Surrogate-model predictions

Pmmn Cu3Sn(001) on Fm-3m NaH(100) by surrogate r²SCAN+rVV10 (remark: this method failed a lab check: work of separation) → interface separation energy 0.5 J/m2
TmIn3(110) on Lu2Si2O7(010) by surrogate r²SCAN+rVV10 (remark: this method failed a lab check: work of separation) → interface separation energy 1.4 J/m2
Xe(111) on PbTi3O7(100) by surrogate r²SCAN+rVV10 → interface separation energy 0.2 J/m2
β-MoTe2(001) on tetragonal ZrO2(101) by surrogate r²SCAN+rVV10 (remark: this method failed a lab check: work of separation) → interface separation energy 0.5 J/m2